Approximate values: calculated results with some random noise added.

Approximate r2SCAN puts the relative energy of the most stable configuration found at 4.16 Å separation (q = -1, closest pair set to zero) for the Ti-N pair (TiHf–NO) in o-hafnia (Pca2_1, #29) at 0.2 eV.
When the vacancy-Ti pair (VS–TiMo) in 2H-molybdenum disulphide is treated with approximate r2SCAN, the relative energy of the most stable configuration found at 4.61 Å separation (q = -2, closest pair set to zero) is about 0.19 eV.
The table lists the approximate r2SCAN relative energy of the most stable configuration found at 3.43 Å separation (q = -2, closest pair set to zero) for Ca on Al's site next to N on O's site in alpha-Al2O3 (R-3c) as -0.91 eV.
The approximate r2SCAN relative energy of the most stable configuration found at 3.99 Å separation (q = +3, closest pair set to zero) for the vacancy-F pair (VO–FO) in cubic scandia is 0.64 eV.
In the approximate r2SCAN description of the vacancy-C pair (VO–CO) in m-zirconium dioxide, the relative energy of the most stable configuration found at 3.6 Å separation (q = 0, closest pair set to zero) is about 1.00 eV.
As for Sr on Zr's site next to a vacancy of O in monoclinic ZrO2 (P21/c), the relative energy of the most stable configuration found at 5.02 Å separation (q = 0, closest pair set to zero) with approximate r2SCAN comes out at about 1.2 eV.
Within the approximate r2SCAN approximation, the relative energy of the most stable configuration found at 5.45 Å separation (q = -1, closest pair set to zero) for the In-C pair (InSi–CSi) in silicon-I takes the value about 0.70 eV.
Going by approximate r2SCAN, the relative energy of the most stable configuration found at 3.79 Å separation (q = +1, closest pair set to zero) for the Sn-N pair (SnZn–NO) in wurtzite zinc oxide should be about 1.17 eV.
Within the approximate r2SCAN approximation, the relative energy of the most stable configuration found at 3.74 Å separation (q = +2, closest pair set to zero) for the F-B pair (FN–BGa) in wurtzite gallium nitride (P6_3mc, #186) takes the value about 1.1 eV.
Checked the approximate r2SCAN relative energy of the most stable configuration found at 5.55 Å separation (q = 0, closest pair set to zero) for the Ga-As pair (GaSi–AsSi) in zinc-blende Si0.5Ge0.5 (F-43m, #216, ordered arrangement of the alloy atoms) (remark: As_Si–Ga_Si(0) can rearrange into a lower defect) and got about 0.19 eV.
The approximate r2SCAN value of the relative energy of the most stable configuration found at 5.55 Å separation (q = 0, closest pair set to zero) for the P-B pair (PGe–BGe) in zinc-blende Si0.5Ge0.5 (ordered arrangement of the alloy atoms) is -0.1 eV.
We consider Lu on Hf's site next to a vacancy of O in monoclinic HfO2 (P21/c), for which the approximate r2SCAN relative energy of the most stable configuration found at 4.98 Å separation (q = +1, closest pair set to zero) is 0.35 eV.
Question: For Al on Si's site next to N on C's site in 3C-SiC (F-43m), what is the relative energy of the most stable configuration found at 3.61 Å separation (q = 0, closest pair set to zero) in approximate r2SCAN? Answer: about 0.82 eV.
In approximate r2SCAN, the relative energy of the most stable configuration found at 3.56 Å separation (q = +1, closest pair set to zero) associated with the vacancy-Ca pair (VO–CaAl) in α-aluminum oxide (R-3c, #167) is 1.37 eV.
